Surrogate-model predictions

compound & theory & remark & work of separation [J/m²] \\
\hline
zinc tungstate (110) covered by nickel monoaluminide (110) & ML-r²SCAN+rVV10 & this method failed a lab check: work of separation & 1.35 \\
PaAs$_{2}$(001) covered by Zr$_{3}$Ge(100) & ML-r²SCAN+rVV10 & - & 2.52 \\
bismuth oxyfluoride (001) covered by zirconium dodecaboride (100) & ML-r²SCAN+rVV10 & this method failed a lab check: work of separation & 1.13 \\
thorium tetrachloride (101) covered by lithium(111) & ML-r²SCAN+rVV10 & this method failed a lab check: work of separation & 0.69 \\
hexagonal cobalt(10$\bar{1}$1) covered by nickel(100) & ML-r²SCAN+rVV10 & - & 4.61 \\
trinickel silicide (111) covered by zinc(0001) & ML-r²SCAN+rVV10 & - & 2.88 \\
Fm-3m Cu(111) on Cmcm VB(111) & ML-r²SCAN+rVV10 & - & 3.58 \\
Mo$_{3}$Ga(110) covered by aluminum(111) & ML-r²SCAN+rVV10 & - & 4.64 \\
Li(110) on TaSi2(10−11) (C40 structure) & ML-r²SCAN+rVV10 & this method has passed no lab check, and failed one on pairs that react & 1.99 \\
Fm-3m Au(100) on Fm-3m KI(100) & ML-r²SCAN+rVV10 & this method failed a lab check: work of separation & 0.49 \\
Mg-terminated potassium magnesium fluoride (001)/calcium(111) interface & ML-r²SCAN+rVV10 & this method failed a lab check: a work of adhesion's change between two substrates & 0.41 \\
Fm-3m Pt(110) on P4/mbm Nb3Si2(110) & ML-r²SCAN+rVV10 & - & 6.09 \\
tellurium dioxide (110) covered by TiRu(111) & ML-r²SCAN+rVV10 & this method failed a lab check: work of separation & 4.39 \\
thallium(10$\bar{1}$0) covered by iron monostannide (20$\bar{2}$1) & ML-r²SCAN+rVV10 & - & 1.12 \\
Pm-3m VTc(100) on R-3m TlBiTe2(0001) & ML-r²SCAN+rVV10 & this method failed a lab check: work of separation & 2.16 \\
platinum(111) covered by niobium phosphide (101) & ML-r²SCAN+rVV10 & - & 4.23 \\
P4/nmm SnO(001) on Fm-3m Cs2ZrCl6(100) & ML-r²SCAN+rVV10 & - & 0.19 \\
Pm-3m TmTl(110) on I4/mmm Ba4As2O(101) & ML-r²SCAN+rVV10 & this method failed a lab check: work of separation & 1.09 \\
cesium zirconium chloride (100) covered by TbZn(100) & ML-r²SCAN+rVV10 & this method failed a lab check: work of separation & 0.69 \\
vanadium dihydride (110) covered by TiW(110) [bcc (110)] & ML-r²SCAN+rVV10 & - & 3.8 \\
NbBO$_{4}$(100) covered by Cu$_{2}$CdSiSe$_{4}$(110) & ML-r²SCAN+rVV10 & - & 0.46 \\
silica(001) [P4$_{1}$2$_{1}$2] covered by molybdenum monocarbide (11$\bar{2}$0) & ML-r²SCAN+rVV10 & this method failed a lab check: work of separation & 2.1 \\
NbIr$_{3}$(110) covered by iridium(111) & ML-r²SCAN+rVV10 & - & 5 \\
nickel antimonide (10$\bar{1}$1) covered by hafnium(0001) & ML-r²SCAN+rVV10 & - & 3.49 \\
Fm-3m Co2MnGa(111) on P-3m1 BaMg2As2(0001) & ML-r²SCAN+rVV10 & this method failed a lab check: work of separation & 2.06 \\
aluminum nitride (0001)B covered by HfW$_{2}$(111) & ML-r²SCAN+rVV10 & this method failed a lab check: work of separation & 3.86 \\
Pm-3m LaSn3(100) on Fm-3m Xe(110) & ML-r²SCAN+rVV10 & this method failed a lab check: work of separation & 0.16 \\
LaCuO$_{2}$(01$\bar{1}$2) covered by tantalum phosphide (101) & ML-r²SCAN+rVV10 & this method failed a lab check: work of separation & 1.58 \\
indium monosulfide (010) covered by indium phosphide (110) & ML-r²SCAN+rVV10 & - & 1 \\
silver indium oxide (01$\bar{1}$2) covered by Ti$_{4}$O$_{5}$(001) & ML-r²SCAN+rVV10 & this method failed a lab check: work of separation & 1.89 \\
SrCu$_{2}$O$_{2}$(100) covered by AlB2-type yttrium disilicide (10$\bar{1}$1) & ML-r²SCAN+rVV10 & this method failed a lab check: work of separation & 1.08 \\
Pnma Nb2C(201) on P63/mmc Re(10-10) & ML-r²SCAN+rVV10 & - & 4.52 \\